BePd on InAlAs2(001) / ML-r²SCAN with HSE06 band edges (remark: this method failed a lab check) / φ_Bn 0.61 eV
Na2Ge3P3 (C2/m), C on P's site / ML-DFT-HSE06 (remark: further charges may be stable) / donor level (+1/0) above E_v 0.08 eV
TlF4 (P1) / ML-DFT-r2SCAN / estimated bandgap 2.02 eV
amorphous 67.4ZnO·21.8HfO2·3.6In2O3·7.3ZrO2 / ML-r²SCAN+rVV10 (remark: a learned potential made the glass) / density 6.71 g cm⁻³